Calculated results with some random noise added

Task: estimate the approximate HSE06 result for a Fe interstitial beside B replacing a Si atom in diamond cubic Si (Fd-3m).
Answer: charge-neutral pair binding energy 1.57 eV

Task: estimate the approximate HSE06 result for a complex of Y substituting for Zr and Ge substituting for Zr at nearest-neighbour separation in monoclinic ZrO2.
Answer: defect-pair binding energy for Ge_Zr(0) + Y_Zr(-1) → Ge_Zr–Y_Zr(-1) 0.35 eV

Q: What does approximate HSE06 give for a F atom occupying an O site next to a H atom at an interstitial site in monoclinic HfO2 (P21/c)?
A: The binding energy when E_F lies at the conduction band's bottom is 0.54 eV.

Q: What does approximate HSE06 give for a single C interstitial and one P atom in place of a host Si atom side by side in 4H-SiC?
A: The binding energy of the +1 complex is 0.29 eV.

Task: estimate the approximate HSE06 result for a vacancy on the O site beside Ga substituting for Al in theta-Al2O3 (C2/m).
Answer: binding energy (positive if they attract) (Ga_Al(0) + v_O(-1) → Ga_Al–v_O(-1)) 1.95 eV

Task: estimate the approximate HSE06 result for substitutional P on the Te site in the first coordination shell of Al substituting for Zn in zinc-blende ZnTe.
Answer: binding energy, neutral complex from neutral partners 3.32 eV

Task: estimate the approximate HSE06 result for a Ca_Al substitution next to a H interstitial in wurtzite AlN.
Answer: neutral-state association energy 4.03 eV

Q: What does approximate HSE06 give for Ge on the Ga sublattice immediately neighbouring a single As atom replacing N in wurtzite GaN?
A: The neutral-state association energy is 0.34 eV.

Q: What does approximate HSE06 give for Mg on B's site next to a vacancy of B in h-BN (remark: Mg_B–v_B(-1) has rearranged away from the named sites; Mg_B–v_B can rearrange into a lower defect; v_B can rearrange into a lower defect)?
A: The stabilization energy of the pair in Mg_B(0) + v_B(-1) → Mg_B–v_B(-1) is 3.17 eV.

Q: What does approximate HSE06 give for a complex of O at a site normally held by N and Al at a site normally held by Si at nearest-neighbour separation in beta-Si3N4?
A: The binding energy (Fermi level at the valence band's top) is 1.32 eV.

Q: What does approximate HSE06 give for Be on Ga's site next to Zr on Ga's site in β-Ga2O3?
A: The binding energy for all-neutral constituents is 3.55 eV.

Task: estimate the approximate HSE06 result for the B_C-Be_C complex in diamond.
Answer: binding energy evaluated at the conduction band's bottom -3.96 eV